Surrogate-model predictions

Q: What does ML-estimated r²SCAN+rVV10 give for LaMg3(110) covered by Cu6Sn5(001)?
A: The work of separation is 2.12 J/m².

Q: What does ML-estimated r²SCAN+rVV10 give for Mo3B2(201) covered by V2B3(010)?
A: The work of separation is 4.73 J/m².

Task: estimate the ML-estimated r²SCAN+rVV10 result for PtIn2(111) covered by YRh2(100).
Answer: work of separation 2.68 J/m²

Task: estimate the ML-estimated r²SCAN+rVV10 result for MgCl2(0001) covered by cubic GeTe(100).
Answer: work of separation 0.2 J/m²

Q: What does ML-estimated r²SCAN+rVV10 give for KDyS2(10-14) covered by Cr(100) (remark: this method failed a lab check: work of separation)?
A: The work of separation is 1.53 J/m².

Q: What does ML-estimated r²SCAN+rVV10 give for P63/mmc Hf(10-10) on Fm-3m PbTe(100) (remark: this method failed a lab check: work of separation)?
A: The work of separation is 2.23 J/m².

Task: estimate the ML-estimated r²SCAN+rVV10 result for Co2B(101) covered by TiSi(210).
Answer: work of separation 3.76 J/m²

Task: estimate the ML-estimated r²SCAN+rVV10 result for Pm-3m BaSnO3(110) on Fm-3m ThO2(110).
Answer: work of separation 1.52 J/m²

Q: What does ML-estimated r²SCAN+rVV10 give for Pnma CaTiO3(010) on P63/mmc MoS2(0001)?
A: The work of separation is 0.52 J/m².

Task: estimate the ML-estimated r²SCAN+rVV10 result for Rb2PtC2(11-20) covered by ScTaO4(010).
Answer: work of separation 0.85 J/m²

Q: What does ML-estimated r²SCAN+rVV10 give for Mg(0001)/MoSi2(001) (remark: this method has passed no lab check, and failed one on pairs that react)?
A: The work of separation is 2 J/m².

Q: What does ML-estimated r²SCAN+rVV10 give for Fm-3m Co2FeAl(111) on Pm-3m LaSn3(100)?
A: The work of separation is 3.32 J/m².

Q: What does ML-estimated r²SCAN+rVV10 give for Fddd TiSi2(111) on Pnma Pt3Ge2(001)?
A: The work of separation is 2.31 J/m².

Task: estimate the ML-estimated r²SCAN+rVV10 result for Zn(0001)/rutile-type GeO2(100) (remark: this method failed a lab check: a work of adhesion's change between two substrates).
Answer: work of separation 0.41 J/m²

Task: estimate the ML-estimated r²SCAN+rVV10 result for Mo(111) covered by Ru(0001).
Answer: work of separation 4.97 J/m²

Task: estimate the ML-estimated r²SCAN+rVV10 result for R-3m Y2C(0001) on P-3m1 Sb2Te(0001).
Answer: work of separation 1.99 J/m²

Q: What does ML-estimated r²SCAN+rVV10 give for NiAl(110)/Zr-terminated Zr2SnC(0001) (remark: this method has passed no lab check, and failed one on pairs that react)?
A: The work of separation is 3.89 J/m².

Q: What does ML-estimated r²SCAN+rVV10 give for I4/mcm Co2B(101) on Fm-3m NaCl(100) (remark: this method failed a lab check: work of separation)?
A: The work of separation is 0.8 J/m².

Task: estimate the ML-estimated r²SCAN+rVV10 result for P63/mmc NbSe2(0001) on Pm-3m UO3(100) (remark: this method failed a lab check: work of separation).
Answer: work of separation 0.29 J/m²

Task: estimate the ML-estimated r²SCAN+rVV10 result for In(101) covered by Ru5Si3(100).
Answer: work of separation 2.86 J/m²

Q: What does ML-estimated r²SCAN+rVV10 give for CuAu(110) covered by PdGa(111)?
A: The work of separation is 2.7 J/m².

Task: estimate the ML-estimated r²SCAN+rVV10 result for Pm-3m NbO(100) on Pm-3m FeCo(110).
Answer: work of separation 4.2 J/m²

Q: What does ML-estimated r²SCAN+rVV10 give for SrO2(001) covered by ZrB12(100) (remark: this method failed a lab check: work of separation)?
A: The work of separation is 4.51 J/m².

Q: What does ML-estimated r²SCAN+rVV10 give for Mo5Ge3(100) covered by YbHg(100)?
A: The work of separation is 2.55 J/m².